Calculated results with some random noise added

## monoclinic ZrO2, Y occupying one Zr site as a nearest neighbour of the C_O substitutional defect
approximate HSE06 results
remark: the host may rearrange around C_O(+4)
binding energy (attraction positive) for C_O(+4) + Y_Zr(-1) → C_O–Y_Zr(+3): 0.95 eV

## α-Al2O3, nearest-neighbor pair of a Zr atom occupying an Al site and a F atom occupying an O site
approximate HSE06 results
remark: some electrons of F_O–Zr_Al(-3) may be the host's own
binding energy (Fermi level at the conduction band's bottom): 2.88 eV